ML-r2SCAN+rVV10 predicts that Ag21Sn2Po2Ge8 (space group I41/a) has a B_0 of 82 GPa.

ML-r²SCAN gives a Mg₃Ag gate electrode on a-Al₂O₃, interfacial oxygen 4.5 nm⁻² (remark: a learned potential made the glass) an unrelaxed work of separation of 2.92 J m⁻².

ML-r²SCAN gives the (201) surface of tetragonal MnNb₂V₁₈Cr₄In₂ (space group P4/m, No. 83) a WF of 3.97 eV.

ML-r2SCAN with HSE06 band edges predicts that a TaRh₃/gallium phosphide (001) Schottky contact (remark: this method failed a lab check) has a Schottky barrier height for electrons of 1.12 eV.

ML-r2SCAN and HSE06 gives WMoF6 (space group P-1) a low-frequency dielectric constant of 4.93.

ML-r²SCAN gives Ca4Ti8CoGe6Pt (space group Pmmm) a formation energy of -0.68 eV/atom.

ML-r2SCAN+rVV10 predicts that a PtTe contact to single-layer MoSSe (S side down) has an unrelaxed work of separation W_sep of 0.34 J m⁻².

ML-HSE predicts that In4Sb3AsSe16 (space group Pna21) has an estimated bandgap of 1.34 eV.

ML-r²SCAN gives tetragonal CuIrCl₄ (space group P4̄2c, No. 112) a B_0 of 27.0 GPa.

ML-r²SCAN gives monoclinic Ga₂B (space group P2/m, No. 10) a formation energy of 0.10 eV/atom.

ML-r²SCAN gives the (11-20) surface of CdGaPO (space group R3m) an ionization potential (IP) of 5.45 eV.

an ML model of the study of a defect (r2SCAN, against HSE06's band edges) gives an interstitial copper atom in trigonal Sc₂Au₄O₉ (space group P3̄c1, No. 165) (remark: further charges may be stable) a ΔH_f of the defect at E_F = E_VBM + E_g/2 in its most favorable growth limit of 1.95 eV.